# A fitted model's guesses (not simulated directly)

Within ML-r2SCAN, BaCu3O3 [P1] is found to have a net magnetic moment of 0.001 μB/atom. Within ML-r2SCAN, TaFe4C [P21/m] is found to have a reflectance (633 nm) of 55.7 %. Within ML-r2SCAN+rVV10, BaGeN2 [P-1] is found to have a longitudinal sound speed of 4.68 km/s. Within ML-r2SCAN+U, NiFe2TeO6 [C2/c] is found to have a volume of 12.0 Å³/atom. Within ML-r2SCAN+rVV10, BP(110) on top of B4C(010) is found to have an interface dipole of 0.86 eV. Within ML-r2SCAN+U, Ca6Mg3As2O12 [P4mm] is found to have a net magnetic moment of 0.000 μB/atom. Within ML-r2SCAN, BaNd2CaO5 [P4/mbm] (remark: 4f levels left out) is found to have a gap slope with pressure of -3 meV/GPa. Cr(BF4)3 [P63/m] was studied in ML-r2SCAN, where its vibrational free energy (298 K) equals 61 meV/atom. La3Sn2 [P4/mbm] was studied in ML-r2SCAN, where its elastic constant (C11) equals 88 GPa. sodium orthogermanate [P42/n] (evaluated at temperature T = 300 K) was studied in ML-r2SCAN, where its isochoric heat capacity equals 2.46 MJ/(m³ K). Within ML-r2SCAN, AgCrSnSe2H2 [Imm2] (evaluated at temperature T = 300 K) is found to have a four phonon percent of heat carrying phonons scattering of 18.9. KRbLi2Th2S6 [R-3] was studied in ML-r2SCAN+rVV10, where its predicted band gap with spin-orbit coupling equals 3.13 eV.